Machine-learning estimates, not calculations

Formula, Space group, System, Method, Remark, Result
HfO2, Pca21, defect pair of a tantalum-on-hafnium substitution and a nitrogen interstitial defect (Ta_Hf–N_i), ML-predicted HSE, shallow levels aren't counted, (2+/0) level relative to the valence band maximum 2.33 eV
wurtzite AlN, P63mc, defect pair of an arsenic-on-aluminum substitution and a nitrogen vacancy (As_Al–V_N), ML-HSE, -, binding energy of the complex (positive = bound) for As_Al^1- + V_N^1- -> (As_Al-V_N)^2- 3.54 eV
CaF2, Fm-3m, "S migration by the vacancy mechanism, fluorite-type, on F's site, paired with a vacancy of F, charge +2", ML-predicted r²SCAN, -, migration barrier 1.68 eV
corundum (Al2O3), -, defect pair of a nitrogen-on-oxygen substitution and an iron interstitial defect (N_O–Fe_i), ML-HSE, -, "binding energy of the complex (positive = bound) for n-type limit, EF = Ec 0.28 eV"
rock-salt MgO, -, defect pair of a zinc-on-magnesium substitution and an oxygen vacancy (Zn_Mg–V_O), ML-estimated HSE, -, binding energy of the complex (positive = bound) for Zn_Mg^0 + V_O^1+ -> (Zn_Mg-V_O)^1+ 0.43 eV
monoclinic ZrO2, -, defect pair of a lutetium-on-zirconium substitution and a tellurium-on-oxygen substitution (Lu_Zr–Te_O), ML-HSE, -, binding energy of the complex (positive = bound) for Lu_Zr^1- + Te_O^6+ -> (Lu_Zr-Te_O)^5+ 1.59 eV
InGaZnO4, P2/m, "defect pair of a phosphorus-on-indium substitution and a tin-on-zinc substitution (P_In–Sn_Zn), an ordered alloy", ML-HSE, shallow levels aren't counted, (4+/2+) level relative to the valence band maximum 2.15 eV
beta-Ga2O3, -, defect pair of a lithium-on-gallium substitution and a copper interstitial defect (Li_Ga–Cu_i), surrogate HSE, shallow levels aren't counted, (0/1−) level relative to the valence band maximum 3.01 eV
4H-SiC, P63mc, Sn on C's site next to interstitial Fe, ML-predicted HSE, -, binding energy of the complex (positive = bound) for Sn_C^1+ + Fe_i^1+ -> (Sn_C-Fe_i)^2+ 0.46 eV
anatase TiO2, -, defect pair of a chlorine-on-oxygen substitution and a magnesium-on-titanium substitution (Cl_O–Mg_Ti), estimated HSE, -, binding energy of the complex (positive = bound) for Cl_O^1+ + Mg_Ti^0 -> (Cl_O-Mg_Ti)^1+ 1.16 eV
diamond cubic Si, Fd-3m, defect pair of silver at a substitutional site and zinc at a substitutional site (Ag_Si–Zn_Si), surrogate HSE, shallow levels aren't counted, (1+/0) level relative to the valence band maximum 0.09 eV
alpha-quartz SiO2, -, defect pair of a gallium-on-silicon substitution and a tin-on-silicon substitution (Ga_Si–Sn_Si), ML-HSE, shallow levels aren't counted, (1+/0) level relative to the valence band maximum 0.16 eV
wurtzite GaN, P63mc, "interstitial manganese (Mn_i) diffusion, q = +3", ML-r²SCAN, -, migration barrier 1.29 eV
α-Ge, -, defect pair of boron at a substitutional site and an iron interstitial defect (B_Ge–Fe_i), surrogate HSE, -, binding energy of the complex (positive = bound) for EF = Ev + Eg/2 0.47 eV
cubic Sc2O3, -, defect pair of a gallium-on-scandium substitution and a beryllium interstitial defect (Ga_Sc–Be_i), ML-predicted HSE, shallow levels aren't counted, (2+/0) level relative to the valence band maximum 4.34 eV
bixbyite In2O3, -, defect pair of a nitrogen-on-oxygen substitution and a titanium-on-indium substitution (N_O–Ti_In), ML-predicted HSE, shallow levels aren't counted, (2+/0) level relative to the valence band maximum 1.52 eV
zinc-blende BN, F-43m, "interstitial beryllium (Be_i) diffusion, q = 0", surrogate r²SCAN, -, migration barrier 1.42 eV
2H-MoS2, -, defect pair of a gallium-on-sulfur substitution and a potassium interstitial defect (Ga_S–K_i), ML-predicted HSE, shallow levels aren't counted, (1+/0) level relative to the valence band maximum 0.36 eV
ordered Hf0.5Zr0.5O2, Pc, "defect pair of a nitrogen-on-oxygen substitution and a scandium-on-zirconium substitution (N_O–Sc_Zr), an ordered alloy", estimated HSE, -, binding energy of the complex (positive = bound) for N_O^5+ + Sc_Zr^1- -> (N_O-Sc_Zr)^4+ 1.48 eV
wurtzite BeO, -, defect pair of a carbon-on-oxygen substitution and a beryllium vacancy (C_O–V_Be), ML-HSE, -, binding energy of the complex (positive = bound) for neutral pair from neutral constituents 5.83 eV
ordered zinc-blende Si0.5Ge0.5, F-43m, "interstitial lutetium (Lu_i) diffusion, q = +3", estimated HSE, -, migration barrier 1.7 eV
zinc-blende CdTe, F-43m, "interstitial zirconium (Zr_i) diffusion, q = +4", ML-predicted HSE, -, migration barrier 1.62 eV
beta-Si3N4, P63/m, S on N's site next to a vacancy of N, ML-estimated HSE, -, binding energy of the complex (positive = bound) for neutral pair from neutral constituents 3.32 eV
zinc-blende GaAs, F-43m, defect pair of a silver-on-gallium substitution and a selenium-on-arsenic substitution (Ag_Ga–Se_As), ML-estimated HSE, -, binding energy of the complex (positive = bound) for neutral pair from neutral constituents 1.8 eV
GeO2, P42/mnm, "Sr migration by the interstitial mechanism, rutile, charge +2", ML-HSE, -, migration barrier 1 eV
rhombohedral LaAlO3, R-3c, defect pair of a carbon-on-oxygen substitution and an oxygen vacancy (C_O–V_O), estimated HSE, -, binding energy of the complex (positive = bound) for C_O^2- + V_O^0 -> (C_O-V_O)^2- 0.34 eV
zinc-blende GaP, F-43m, defect pair of a lanthanum-on-gallium substitution and a chlorine interstitial defect (La_Ga–Cl_i), ML-predicted HSE, -, binding energy of the complex (positive = bound) for neutral pair from neutral constituents 0.39 eV
wurtzite ZnO, -, defect pair of a niobium-on-zinc substitution and an iron interstitial defect (Nb_Zn–Fe_i), ML-predicted HSE, -, "binding energy of the complex (positive = bound) for p-type limit, EF = Ev -2.54 eV"
hexagonal La2O3, P-3m1, defect pair of a silver-on-lanthanum substitution and a titanium-on-lanthanum substitution (Ag_La–Ti_La), ML-estimated HSE, shallow levels aren't counted, (1−/2−) level relative to the valence band maximum 4.11 eV
zinc-blende ZnTe, F-43m, "migration of the Mn_Zn–V_Zn pair, q = -2", surrogate r²SCAN, -, migration barrier 1.31 eV
tungstenite (WS2), P63/mmc, defect pair of an antimony-on-tungsten substitution and a zirconium-on-tungsten substitution (Sb_W–Zr_W), estimated HSE, -, binding energy of the complex (positive = bound) for Sb_W^1- + Zr_W^1- -> (Sb_W-Zr_W)^2- -0.41 eV
zinc-blende ZnSe, -, defect pair of a carbon-on-selenium substitution and a hafnium-on-zinc substitution (C_Se–Hf_Zn), estimated HSE, -, binding energy of the complex (positive = bound) for C_Se^1- + Hf_Zn^2+ -> (C_Se-Hf_Zn)^1+ 1.34 eV